Surrogate-model predictions

formula  functional  remark  work of separation W_sep [J/m^2]
Im-3m Mo(111) on F-43m AlP(111)B  estimated r2SCAN+rVV10  this method failed a lab check: work of separation  3.36
Au(001)/B-ended rhombohedral MoB2-type MoB2(0001)  estimated r2SCAN+rVV10  this method has passed no lab check, and failed one on pairs that react  2.44
Ti(0001)/FeB-type HfSi(210)  estimated r2SCAN+rVV10  this method has passed no lab check, and failed one on pairs that react  3.85
I41md NbAs(001) on C2/c BiVO4(010)  estimated r2SCAN+rVV10  this method failed a lab check: work of separation  2.32
cubic TiN(100)/trigonal TiS2(0001) stack  estimated r2SCAN+rVV10  this method failed a lab check: work of separation  1.43
Fd-3m ZrW2(111) on Fm-3m PmPo(100)  estimated r2SCAN+rVV10  -  2.54
cubic CoSi2(110)/TaN(10-10) [P-62m] stack  estimated r2SCAN+rVV10  -  3.68
B1 NdS(100)/body-centered cubic W(100) stack  estimated r2SCAN+rVV10  -  2.27
rhombohedral GeTe(11-20)/NaCl-type KI(100) stack  estimated r2SCAN+rVV10  -  0.24
hexagonal Mo2GaC(10-10)/orthorhombic Ba2ZnBi2(011) stack  estimated r2SCAN+rVV10  this method failed a lab check: work of separation  1.07
PbFCl-type LaSF(101)/orthorhombic FeP2(101) stack  estimated r2SCAN+rVV10  -  1.09
Cu(111)/ruthenium diboride-type RuB2(110)  estimated r2SCAN+rVV10  this method has passed no lab check, and failed one on pairs that react  3.42